Estimates, from a fitted model

# ML-estimated coefficient of linear thermal expansion [10⁻⁶/K]
W$_{3}$CP$_{2}$O$_{7}$ 7.2
Rb$_{3}$Ta$_{2}$Se$_{10}$ 29.7
BeFeNiSb2 13.2
Ge$_{0.14}$Nb$_{3.86}$ 7.9
Sr$_{2}$Ba(BO$_{3}$)$_{2}$ (C2/m) 12.7
Ta$_{0.9}$Sb$_{0.1}$ 7.1
Gd$_{2}$Cu$_{2}$O$_{5}$ 7.8
Ba5Hf2N6 11.5
Sc$_{0.85}$Yb$_{0.15}$BO$_{3}$ 3.8
CCu2F13Sn2 25.0
Ti$_{3}$Si$_{0.23}$Ge$_{0.77}$C$_{2}$ 8.8
In$_{2}$SiO$_{5}$ 7.3
PtNi2 12.0
GeSO$_{4}$ 19.7
Ni$_{0.9}$Co$_{0.1}$As 13.5
YbSnMg$_{5}$ 20.1
LuCoI$_{2}$ 21.0
BaHf$_{3}$CdSi$_{4}$ 9.9
Na3HgAu3BrCl12 31.9
Hf0.1Ta0.9C0.94 7.0
SrY2PdO5 10.2
Na$_{2}$SmF$_{5}$ 24.7
Sc$_{0.98}$Yb$_{0.02}$BO$_{3}$ (R-3c) 4.7
ZrVIrPd 10.5